Task: estimate the ML-r2SCAN+U+rVV10 result for Fr3Mn2Br7 [I4/mmm].
Answer: CBM effective mass 0.37 mₑ